Estimates, from a fitted model

# ML-estimated band gap [electron volts]; ML-estimated energy of formation [eV/atom]; ML-estimated melting point [K]; ML-estimated Vickers hardness [GPa]; ML-estimated volume per atom [Å³/atom]
CrBiSe₂S (R3m, no. 160) is 0.38, -0.56, 1200, 2.10, 22.5
Rb₃.₈K₀.₂SnS₄ is 2.9, -1.25, 1000, 0.89, 33.4
Ba0.08Pb0.92O2 is 1.8, -1.07, 1300, 4.55, 14.27
TeMnO4 is 2.5, -1.54, 1400, 5.8, 12.21
NaGaSe2 is 2.9, -1.02, 1000, 1.31, 24.2
LiH₄C₃N₃O₄ is 5.2, -0.83, 510, 1.89, 9.34
Cs₂Ta₄O₁₁ is 3.9, -2.97, 1900, 7.5, 15.62
CoBi₂I₂O₁₁ is 2.2, -0.79, 1000, 3.54, 13.44